Machine-learning estimates, not calculations

monoclinic HfO2, complex of P in place of one Hf atom and a Be interstitial / ML-predicted HSE06 / binding energy with pair and constituents neutral: 2.53 eV
4H-SiC, Zn at a site normally held by C immediately neighbouring a single H interstitial / ML-HSE06 / binding energy (Fermi level at the valence band's top): 0.59 eV